| compound | symmetry | system | functional | remark | result |
|---|---|---|---|---|---|
| Fddd Ag2SO4(001) on P63mc ZnO(0001)A | - | - | ML-r²SCAN+rVV10 | this method failed a lab check | work of separation W_sep 1.37 J/m² |
| a-B₂O₃–SiO₂ (40.8 mol% B₂O₃, 59.2 mol% SiO₂) | - | - | ML-r²SCAN+rVV10 | a learned potential made the glass | mass density 2.05 g/cc |
| La₂Fe₃As₅ | Amm2, orthorhombic | - | ML-r2SCAN | - | intraband plasma frequency 1.96 eV |
| CaLa2Sc2Al3Ag3 | P-6m2 | - | ML-r2SCAN | - | ΔH_f -0.33 eV per atom |
| HgₓCd₁₋ₓS (x = 0.1875)–InP₁₋ₓSbₓ (x = 0.5) heterointerface (substrate: GaAs₀.₀₆₂₅Sb₀.₉₃₇₅(001)) | - | - | ML-HSE06+SOC | this method failed a lab check | E_c(second layer) - E_c(first layer) 0.31 eV |
| NiSb/AlGaAs₂(110) Schottky junction | - | - | ML-r2SCAN | - | interfacial energy 0.93 J/m² |
| Pt₃Sn(111)/TaN(001) (rock salt type) | - | - | ML-r²SCAN+rVV10 | this method failed a lab check | work of separation W_sep 3.08 J/m² |
| BaY₂ReIrH₁₂ | R3m, rhombohedral | (112̄0) surface plane | an ML model of the study of adsorption in HSE06 (starting from r²SCAN's structures) | - | adsorption energy E_ads of O at the HSE06 level -0.10 eV |
| LaAcO₃ | R3c, rhombohedral | - | ML-G0W0 with spin-orbit coupling | - | estimated energy gap 5.49 eV |
| MoNiAs | P6̄2m, hexagonal | (213̄0) surface plane | ML-r2SCAN | - | surface energy 1.62 J/m² |
| SrRuSb₂ | Cmcm, orthorhombic | - | ML-r²SCAN+rVV10 | - | shear modulus of elasticity 27.9 GPa |
| Nd4MgIr | F-43m | - | ML-r2SCAN | 4f levels left out | estimated energy gap 0.00 eV |
| Sr₃YS₇ | Imm2, orthorhombic | - | ML-HSE06 | - | estimated energy gap 2.03 eV |
| CsHf2Te3 | P-6m2 | (11-20) surface | ML-r2SCAN | - | surface energy 0.29 J/m² |
| ZrZnSb2 | Amm2 | - | ML-r2SCAN | - | shear modulus of elasticity 46.1 GPa |
| UO₂(ClO₄)₂ | P1̄, triclinic | - | ML-r²SCAN+rVV10 | - | estimated energy gap 2.18 eV |
| CeCo9Si4 | I4/mcm | Si and Ce on each other's sites, charge: 0 | ML-r2SCAN | - | swap energy ΔE_swap for two nearby atoms 3.84 eV |
| LaTiSbO₆ | P3₁, trigonal | (101̄1) surface plane | ML-RPBE | - | RPBE adsorption energy of N 2.28 eV |
| Ca₂AgZn₆ | Fm3̄m, cubic | - | ML-r2SCAN | - | ΔH_f -0.19 eV per atom |
| amorphous Pb37Te25Si22La16 oxide | - | - | ML-r²SCAN+rVV10 | a learned potential made the glass | formation energy -2.10 eV per atom |
| Sr₂ZnN₂ | I4/mmm, tetragonal | antisite zinc on the nitrogen sublattice (Zn(N)) | ML-HSE06 | further charges may be stable | ε(0/+1) − E_v 1.28 eV |
| Ca2OSe | I-42d | I on O's site | ML-HSE06 | further charges may be stable | ε(0/+1) − E_v 3.54 eV |
| Sc₇SiB₄AuN₂ | Pmm2, orthorhombic | - | ML-r2SCAN | - | intraband plasma frequency 3.08 eV |
| Sc₂S₃ | Fddd, orthorhombic | (001) surface plane | ML-r2SCAN | - | valence band maximum below the vacuum level 5.81 eV |
| Ca(OH)Cl | P6₃mc, hexagonal | native chlorine interstitial (Clᵢ) | ML-r²SCAN with HSE06 band edges | further charges may be stable | ε(0/+1) − E_v 2.19 eV |
| NaCuHfS₃ | C222, orthorhombic | (110) surface plane | ML-r2SCAN | - | valence band maximum below the vacuum level 4.34 eV |
| NiF(OH) homobilayer | - | - | ML-r²SCAN+rVV10 | this method failed a lab check | ideal work of separation 0.713 J/m² |
| Ba₃Pd₂Be₂Zn₄ | Pmm2, orthorhombic | - | ML-r2SCAN | - | intraband plasma frequency 3.60 eV |
| amorphous Ba39Si35B17La9 oxide | - | - | ML-r²SCAN with HSE06's shift | a learned potential made the glass; this method failed a lab check | estimated Tauc band gap 6.00 eV |
| 1L-phosphorene contacted by VTe₂ | - | - | ML-r²SCAN+rVV10 with HSE06 band edges | this method failed a lab check | Schottky barrier Φ_n 0.96 eV |
| Hf₅Si₃/Si(110) Schottky junction, with interfacial Ag | - | - | ML-r²SCAN with HSE06 band edges | this method failed a lab check | Schottky barrier Φ_n 0.43 eV |
| ZrNi/GaN(101̄0) Schottky junction | - | - | ML-r²SCAN with HSE06 band edges | this method failed a lab check | Schottky barrier Φ_n 0.74 eV |